rhombohedral ordered Zr0.25Ti0.75B8 (R-3m), (0001) slab | ML-r2SCAN meta-GGA | WF 5.44 eV
tetragonal CrGe2Ir9 (P4/mmm) | ML-r2SCAN meta-GGA | plasma frequency 4.50 eV